Machine-learning estimates, not calculations

We ran ML-predicted r2SCAN+rVV10 on Nb3Pt (100) on a MoN (10-10) substrate and found that its work of separation is 4.2 J/m^2.
We ran ML-predicted r2SCAN+rVV10 on Zr5Te4 (110) on a BiOF (001) substrate (remark: this method failed a lab check: work of separation) and found that its work of separation is 0.81 J/m^2.
We ran ML-predicted r2SCAN+rVV10 on Nb5B6 (010) on a VH2 (110) substrate and found that its work of separation is 3.65 J/m^2.
We ran ML-predicted r2SCAN+rVV10 on I-4 ZnGa2Se4(100) on I-4 ZnGa2S4(100) and found that its work of separation is 1.49 J/m^2.
When C2/c BiO2(100) on Pnma GdGaO3(001) is calculated with ML-predicted r2SCAN+rVV10, the work of separation is 1.22 J/m^2.
When Cs2PtCl6 (110) on an AlInAs2 (112) [zincblende (110)] substrate is calculated with ML-predicted r2SCAN+rVV10, the work of separation is 0.26 J/m^2.
When Cs (111) on a SrZn2As2 (0001) substrate is calculated with ML-predicted r2SCAN+rVV10 (remark: this method failed a lab check: work of separation), the work of separation is 0.53 J/m^2.
When ThSe (100) on a KYS2 (0001) substrate is calculated with ML-predicted r2SCAN+rVV10 (remark: this method failed a lab check: work of separation), the work of separation is 0.15 J/m^2.
When β-W (100) on a NbAs (001) substrate is calculated with ML-predicted r2SCAN+rVV10, the work of separation is 6.23 J/m^2.
When Be (10-10) on a K2PtS2 (001) substrate is calculated with ML-predicted r2SCAN+rVV10 (remark: this method failed a lab check: work of separation), the work of separation is 0.41 J/m^2.
We ran ML-predicted r2SCAN+rVV10 on Ti5Si3 (10−10) (Mn5Si3 structure) with a CuAu (101) overlayer (remark: this method has passed no lab check, and failed one on pairs that react) and found that its work of separation is 3.44 J/m^2.
When Al (110) on a W5Si3 (110) substrate is calculated with ML-predicted r2SCAN+rVV10, the work of separation is 3.31 J/m^2.
We ran ML-predicted r2SCAN+rVV10 on B-terminated Mo2B (001) (CuAl2 structure) with a Ca (111) overlayer (remark: this method has passed no lab check, and failed one on pairs that react) and found that its work of separation is 2.41 J/m^2.
When Zn (0001) on an Ir2P (100) substrate is calculated with ML-predicted r2SCAN+rVV10, the work of separation is 3.57 J/m^2.
We ran ML-predicted r2SCAN+rVV10 on NaF (001) (rock salt structure) with a Ca (001) overlayer (remark: this method failed a lab check: a work of adhesion's change between two substrates) and found that its work of separation is 0.37 J/m^2.
We ran ML-predicted r2SCAN+rVV10 on Rh2P (111) on a ZrPtGe (001) substrate and found that its work of separation is 3.71 J/m^2.
When Cr3C (011) on a Na (100) substrate is calculated with ML-predicted r2SCAN+rVV10, the work of separation is 1.57 J/m^2.
We ran ML-predicted r2SCAN+rVV10 on Fm-3m Rh(110) on I4/mcm Ta2Ni(211) and found that its work of separation is 6.26 J/m^2.
We ran ML-predicted r2SCAN+rVV10 on SrF2 (111) on a NaYS2 (0001) substrate and found that its work of separation is 0.42 J/m^2.
We ran ML-predicted r2SCAN+rVV10 on P21/m MoTe2(001) on 4H SiC(0001)A (remark: this method failed a lab check: work of separation) and found that its work of separation is 0.9 J/m^2.
We ran ML-predicted r2SCAN+rVV10 on TiAl (110) on a La2Si2O7 (001) substrate (remark: this method failed a lab check: work of separation) and found that its work of separation is 1.32 J/m^2.
We ran ML-predicted r2SCAN+rVV10 on hexagonal ZnS (10-10) [4H polytype] on a SrNb2O6 (011) substrate and found that its work of separation is 0.83 J/m^2.
When Cu3Al (100) on a Ni3N (0001) substrate is calculated with ML-predicted r2SCAN+rVV10, the work of separation is 4.41 J/m^2.
We ran ML-predicted r2SCAN+rVV10 on ZrTe (10-11) on a K2Pt (110) substrate (remark: this method failed a lab check: work of separation) and found that its work of separation is 1.62 J/m^2.
We ran ML-predicted r2SCAN+rVV10 on AgYTe2 (100) on a Rb2TeCl6 (100) substrate and found that its work of separation is 0.43 J/m^2.
We ran ML-predicted r2SCAN+rVV10 on SnSe (010) (Cmcm) on a MgS (100) substrate and found that its work of separation is 0.4 J/m^2.
When Cmcm YSi(001) on Fm-3m ErSb(100) is calculated with ML-predicted r2SCAN+rVV10, the work of separation is 1.22 J/m^2.
We ran ML-predicted r2SCAN+rVV10 on Pnma Ir2Si(010) on Cmcm TiSi2(010) and found that its work of separation is 4.49 J/m^2.
We ran ML-predicted r2SCAN+rVV10 on R-3m PtCoO2(11-20) on Pm-3m CoGa(110) and found that its work of separation is 2.54 J/m^2.
When ZrSi2 (001) on a CaTiO3 (001) substrate is calculated with ML-predicted r2SCAN+rVV10 (remark: this method failed a lab check: work of separation), the work of separation is 1.29 J/m^2.
When TlI (001) on a SnS2 (0001) substrate is calculated with ML-predicted r2SCAN+rVV10, the work of separation is 0.25 J/m^2.
We ran ML-predicted r2SCAN+rVV10 on LiPd (0001) on a NbB2 (0001) substrate and found that its work of separation is 4.14 J/m^2.